Within ML-r2SCAN+rVV10, Ag2SrZn2Si2 in R-3m is found to have an absorption cross section per particle volume (C_abs/V) for a small sphere immersed in water, 400 to 700 nm of 12.1 μm²/μm³.
BeB₁₂H₁₂ in Cc, #9 was studied in ML-r2SCAN+rVV10 shifted to the HSE06 gap, where its constringence equals 35.3.
ZnAl₂TeS₃ in C2/m, #12 was studied in ML-r2SCAN with spin–orbit coupling, where its bandgap (r2SCAN, SOC included) equals 2.03 eV.
Ga on Ti's site in BaTiO3 in R-3 was studied in ML-DD-RSH-CAM (remark: further charges may be stable), where its (+1/0) CTL below the CBM equals 4.49 eV.
Within ML-r²SCAN, Pb12O29 in C2/m is found to have a F_vib(600 K) of -95 meV/atom.
SrSbSe2F in P4/nmm was studied in ML-r2SCAN+rVV10, where its ab-plane hole mass equals 0.090 m_0.
Within ML-r²SCAN, AgRh₃Cu₂ in Cmmm, #65 is found to have a N(E_F) of 0.99 per eV per atom.
GaSb(110) (F4̄3m) on GdVO₄(110) (I4₁/amd) was studied in ML-r2SCAN+rVV10 with HSE06 band edges (remark: 4f levels left out), where its conduction band offset ΔE_c (positive if lower in the substrate) equals 0.22 eV.